These calculated values have been blurred a little, so none is exact

[approximate HSE06 hybrid DFT] indium gallium zinc oxide (InGaZnO4) [P2/m, #10], V_Zn–V_Zn pair, an ordered alloy (remark: v_Zn–v_Zn(-4) may not be converged; v_Zn–v_Zn can rearrange into a lower defect): binding energy of the complex for V_Zn²⁻ + V_Zn²⁻ ⇌ (V_Zn–V_Zn)⁴⁻ (isolated defects minus complex) = -1.51 eV
[approximate HSE06 hybrid DFT] diamond cubic Si [Fd-3m], Te on Si's site next to interstitial N: binding energy of the complex for neutral pair from neutral constituents (isolated defects minus complex) = 1.51 eV
[approximate HSE06 hybrid DFT] 4H-carborundum, V_C–Ti_Si pair: binding energy of the complex for Ti_Si⁰ + V_C²⁻ ⇌ (Ti_Si–V_C)²⁻ (isolated defects minus complex) = 3.1 eV
[approximate HSE06 hybrid DFT] wurtzite aluminium nitride, Mg_Al–Ca_Al pair: binding energy of the complex for n-type limit, E_F = E_c (isolated defects minus complex) = -0.78 eV